A fitted model's guesses for known or invented materials (not first-principles results):

Compound  Symmetry  System  Method  Remark  Transition level above valence band (+1/0) [eV]
Ca1 Np1 O6 Sc1  P-31c, No. 163  Zr atom occupying a Sc lattice site (ZrSc)  ML-DFT-HSE06  further charges may be stable  2.15
Ca4Al6O13  I-43m  N on O's site  ML-r2SCAN with HSE06 band edges  further charges may be stable  0.90
As1 Mg2 P3 Si2  C2, No. 5  As vacancy (VAs)  ML-DFT-HSE06  further charges may be stable  0.90
As1 Ga2 Sb1  P-4m2, No. 115  antisite As on the Ga sublattice (AsGa)  ML-DFT-HSE06  further charges may be stable  0.35
Rb2Bi2(SeO3)3F2  Cm  Cl on O's site  ML-r2SCAN with HSE06 band edges  further charges may be stable  2.11
As2 Hf2 Ir1 Rh1  Pm, No. 6  Se atom occupying an As lattice site (SeAs)  ML-DFT-HSE06  further charges may be stable  0.52
C12H20Ge2O2  Pc, No. 7  N atom occupying an O lattice site (NO)  ML-r2SCAN with HSE06 band edges  further charges may be stable  0.15
Ag2 Cd1 In2 S5  C222_1, No. 20  Y atom occupying a S lattice site (YS)  ML-r2SCAN+rVV10 with HSE06 band edges  further charges may be stable  1.24
Ag2CdSnS4  I-42m  Bi on Sn's site  ML-r2SCAN+rVV10 with HSE06 band edges  further charges may be stable  0.60
F3 H4 N1 Se8  P2_1/c, No. 14  H vacancy (VH)  ML-r2SCAN+rVV10 with HSE06 band edges  further charges may be stable  0.72
Ca2 O6 Pt1 Sn1  P2_1/c, No. 14  La atom occupying a Ca lattice site (LaCa)  ML-r2SCAN with HSE06 band edges  further charges may be stable  2.33
layered LiNbO2  -  Cl atom occupying an O lattice site (ClO)  ML-DD-RSH-CAM  further charges may be stable  1.73